Machine-learning estimates, not calculations

crystal	space group	case	method	migration barrier [eV]
bulk 2H-tungsten disulfide	-	bromine hopping between interstitial positions, charge state -1	estimated DFT-r2SCAN	0.94
AlN	P63mc	P migration by the interstitial mechanism, wurtzite, charge +3	ML-estimated DFT-r2SCAN	1.48
wurtzite zinc oxide	-	cobalt hopping between interstitial positions, charge state +1	ML-DFT-r2SCAN	0.75
LiTaO3	R3c	Ru migration by the interstitial mechanism, rhombohedral, charge +1	ML-DFT-r2SCAN	1.77
cuprite cuprous oxide	-	lanthanum hopping between interstitial positions, charge state +3	ML-predicted DFT-r2SCAN	0.9
diamond-cubic germanium	-	tantalum hopping between interstitial positions, charge state 0	estimated DFT-r2SCAN	1.77
rhombohedral lanthanum aluminate	-	palladium hopping between interstitial positions, charge state +2	ML-estimated DFT-r2SCAN	2.19
bixbyite indium oxide	-	selenium hopping between interstitial positions, charge state +2	surrogate DFT-r2SCAN	1.34
anatase titanium dioxide	-	tantalum hopping between interstitial positions, charge state +5	ML-estimated DFT-r2SCAN	2.29
fluorite-type calcium fluoride	-	tantalum hopping between interstitial positions, charge state +5	ML-estimated DFT-r2SCAN	3.15
ZrSiO4	I41/amd	N migration by the interstitial mechanism, zircon-type, charge -1	ML-DFT-r2SCAN	1.22
polar orthorhombic hafnium oxide	-	ruthenium hopping between interstitial positions, charge state +2	ML-estimated DFT-r2SCAN	2.98
4H-silicon carbide	-	chlorine hopping between interstitial positions, charge state +3	surrogate DFT-r2SCAN	2.07
fcc gold	-	migration of the Zn_Au–Va_Au pair	estimated DFT-r2SCAN	0.56
orthorhombic nickel monosilicide	-	migration of the Y_Si–Va_Si pair	surrogate DFT-r2SCAN	2.07
hexagonal lanthanum oxide	-	selenium hopping between interstitial positions, charge state -2	surrogate DFT-HSE06	0.92